Estimates, from a fitted model

For each compound: ML-estimated highest optical mode frequency [wavenumbers]; ML-estimated enthalpy of formation [eV per atom]; ML-estimated volume per atom V₀ [Å³ per atom]
CdFe2Se3 | 260 -0.45 23.0
TbMgH3SO7 | 2776 -2.21 10.04
S3W3Br | 457 -0.64 20.2
Co1.62Rh1.38O4 | 613 -1.17 10.42
Ce3Cr3Fe2Se9S2 | 321 -1.26 21.5
GdAl3B4S12 | 897 -1.06 19.22
KBrCl0.8F1.2 | 444 -1.58 24.5
CoAgC2 | 1236 0.36 11.36
Ce10Al5Br4 | 253 -1.01 28.7
N0.1Ta0.9Sb2 | 313 -0.24 22.1
SrNdO3 | 611 -3.25 15.97
Nb0.96W0.04Au2 | 190 -0.13 16.78
BaEu2MnS5 | 350 -1.96 23.5
B0.25O0.75 | 1581 -1.33 12.41
K4Pr2O5 | 497 -2.48 19.81
NdFe3(LaO3)4 | 669 -3.05 12.95
Gd2NiPdO6 | 625 -2.39 11.61
As0.92S0.08 | 339 -0.01 22.9
NaCu0.8Co0.2C2 | 1955 0.22 17.02
CaReH9 | 2088 -0.20 9.06
Mn(SH)2 | 2627 -0.53 16.30
F3KLi | 455 -2.56 13.40
Ti4GaN3 | 590 -1.56 11.27
Ti5.9Ge0.1O | 505 -0.88 15.29
LiAgO | 608 -1.09 13.66
Li3B6ClO10 | 1503 -2.64 10.21
Eu2CuGe4O12 | 914 -2.29 13.60
NaBAu3 | 575 -0.12 16.90
Ga0.4In0.6S (space group P63/mmc) | 366 -0.75 23.4
Ba2ZnTeO6 | 717 -2.36 13.65
CuHgS0.98O0.02Br | 372 -0.42 23.9
CaP2C2 | 1637 -0.13 19.09